Estimates, from a fitted model

Columns: ML-estimated Debye temperature [K]; ML-estimated melting point T_m [kelvins]; ML-estimated Young's modulus [GPa]
Cs2Cu10Ir6S9 | 220 1258 78
BaP3Cu | 340 1310 100
La2Au2Pb | 170 1492 73
Sr2FeH6 | 430 1299 90
DyCo2Mn | 290 1472 140
GaCuHg2Se4 [#121] | 190 1095 55
Fe0.05Mn0.95B [#63] | 780 1986 370
GaIr3 | 260 1788 270
NbAlTl2 | 230 1199 120
Nb0.21Ti0.79Se2 | 230 1436 59
LaInRh | 210 1524 80
Zr1.3Cr1.7 | 320 1564 110
Au0.1Pd0.9Te2 | 210 989 72
Ga0.25Pt0.75Ge2 [Fm-3m] | 220 973 70
SmFe7.15Ga4.85 [#71] | 380 1405 170
Tb3FeO | 250 1485 100
Fe0.87Ni0.13 | 430 1610 180
LuFePt4 | 260 1875 220
BiCoTi | 320 1507 160
ZrCuCl6 | 180 672 20
WO2.78F0.22 | 360 1485 160
DyPdGe | 280 1820 140
Fe0.64Ga1.36 | 390 1036 160
LuV6Pd6 | 330 1596 180